Output of a DFT surrogate for materials that may not exist (not simulated directly).

crystal  space group  system  theory  result
RbLa(SO4)2 (101)  #13  -  ML-r2SCAN meta-GGA  γ_surf 0.3 J m⁻²
Ba4TiP4  P-43n  temperature: 300  ML-r2SCAN meta-GGA  isotope-pure κph at T = 300 K, averaged over directions (BTE, r2SCAN) 1.7 W m⁻¹ K⁻¹
cubic SiC2N4(100)/tetragonal ZnGeAs2(100) interface  -  -  ML-r2SCAN+rVV10 with HSE06 band edges  valence band offset of SiC2N4 with respect to ZnGeAs2 -2.1 eV
Mn8Te9  R-3m  -  ML-r2SCAN meta-GGA  predicted band gap 0.0 eV